Estimated by a model fitted to DFT

At the ML-estimated HSE06 level, Y on Ga's site next to interstitial Na in InGaZnO4 [P2/m] (an ordered alloy) shows a binding energy of the complex for Y_Ga^{×} + Na_i^{•} ⇌ (Y_Ga-Na_i)^{•} (energy released on pairing) of 0.11 eV.
At the ML-HSE06 level, a missing S atom adjacent to Si substituting for Zn in cubic zinc monosulfide (remark: shallow levels aren't counted) shows a (+4/+2) charge transition level above the VBM of 0.6 eV.